Values estimated by a neural network for materials that may not exist (not simulated directly).

the (101̄0) trigonal Ti₃Pd₂AuBN₂ surface (space group P3̄m1) was studied in ML-r2SCAN meta-GGA, where its adsorption energy E_ads of F at the r2SCAN level equals -2.19 eV.
Within ML-r2SCAN meta-GGA, Ca4Mg3SnTe7Se (space group P1) (at 300 K) is found to have a lattice thermal conductivity κl in the absence of isotopic disorder of 1.17 W/m·K.